Properties predicted by machine learning (not first-principles results).

| Compound | Space group | Method | Result |
|---|---|---|---|
| C6H5NO5S | P-1, no. 2 | ML-hybrid DFT (HSE06) | optical permittivity ε_opt 2.8 |
| C14H21NO2S | C2/m, no. 12 | ML-DFT (r2SCAN) | optical permittivity ε_opt 2.6 |
| CsGeBiTe3S | P21/c | ML-DFT (r2SCAN) | electronic dielectric permittivity εel (r2SCAN meta-GGA) 9 |
| Cu4MnSi2S7 | C2 | ML-r²SCAN and PBEsol+U | optical permittivity ε_opt 8 |
| Lu3AgO6 | P-1, no. 2 | ML-r²SCAN+U | optical permittivity ε_opt 5.4 |
| BaCaGa2B2O8 | R-3m | ML-hybrid DFT (HSE06) | optical permittivity ε_opt 2.9 |
| TaHF4 | Ccc2, no. 37 | ML-hybrid DFT (HSE06) | optical permittivity ε_opt 2.4 |
| La6Y2Hf3ZrS20 | Cmc21 | ML-DFT (r2SCAN) | optical permittivity ε_opt 7.3 |
| Mn2HfSe4 | C2/m, no. 12 | ML-DFT (r2SCAN) | electronic dielectric permittivity εel (r2SCAN meta-GGA) 9 |
| CuAuGa2O4 | P-6m2, no. 187 | ML-DFT (r2SCAN) | electronic dielectric permittivity εel (r2SCAN meta-GGA) 6.5 |
| AcHfTaO6 | P-31c | ML-DFT (r2SCAN) | optical permittivity ε_opt 4.0 |
| La2Y2Cr3Mo3O24 | Pmc21 | ML-DFT (r2SCAN) | optical permittivity ε_opt 3.5 |
| Na2AcErO4 | C2, no. 5 | ML-DFT (r2SCAN) | electronic dielectric permittivity εel (r2SCAN meta-GGA) 3.5 |
| Sr2ZnSnO5 | Cmc21, no. 36 | ML-DFT (r2SCAN) | electronic dielectric permittivity εel (r2SCAN meta-GGA) 3.8 |
| aluminum arsenate (AlAsO4) | Pnma, no. 62 | ML-r²SCAN+U and HSE06 | optical permittivity ε_opt 3.0 |
| Y4Ti3SnO14 | R-3m, no. 166 | ML-hybrid DFT (HSE06) | optical permittivity ε_opt 4.5 |
| tribarium tungstate (Ba3WO6) | P-1, no. 2 | ML-DFT (r2SCAN) | optical permittivity ε_opt 4.1 |
| CrSiO(BiO4)2 | P4/ncc, no. 130 | ML-hybrid DFT (HSE06) | optical permittivity ε_opt 4.5 |
| Sr2PbV2O8 | R3m | ML-DFT (r2SCAN) | optical permittivity ε_opt 4.1 |
| AlCr2HfO6 | R3, no. 146 | ML-r²SCAN+U and HSE06 | optical permittivity ε_opt 4.6 |
| EuAcO3 | C2 | ML-hybrid DFT (HSE06) | optical permittivity ε_opt 3.9 |
| CuAlP2S6 | R3 | ML-HSE06, on the structure from r²SCAN+rVV10 | HSE06 electronic dielectric constant 5.8 |
| Mg3MoN4 | Fmm2, no. 42 | ML-hybrid DFT (HSE06) | optical permittivity ε_opt 5.8 |
| La2AgS4 | P21/c | ML-HSE06, on the structure from r²SCAN+rVV10 | HSE06 electronic dielectric constant 6.7 |
| RbYHf4Se8S2 | P-1, no. 2 | ML-DFT (r2SCAN) | electronic dielectric permittivity εel (r2SCAN meta-GGA) 6.4 |
| CdMg3O4 | Cmmm | ML-DFT (r2SCAN) | optical permittivity ε_opt 3.5 |
| TaCuVO6 | P-31c, no. 163 | ML-hybrid DFT (HSE06) | optical permittivity ε_opt 6.4 |
| BaMgZnV2O8 | Iba2 | ML-DFT (r2SCAN) | electronic dielectric permittivity εel (r2SCAN meta-GGA) 3.7 |
| cadmium thioaluminate (CdAl2S4) | I-4, no. 82 | ML-DFT (r2SCAN) | electronic dielectric permittivity εel (r2SCAN meta-GGA) 4.6 |
| BaCaZnF6 | Imma, no. 74 | ML-DFT (r2SCAN) | optical permittivity ε_opt 2.3 |
| La2NdMg3Ta3O15 | P4/nmm, no. 129 | ML-hybrid DFT (HSE06) | optical permittivity ε_opt 4.0 |
| Ac2HPO2 | Cmcm, no. 63 | ML-DFT (r2SCAN) | electronic dielectric permittivity εel (r2SCAN meta-GGA) 5.9 |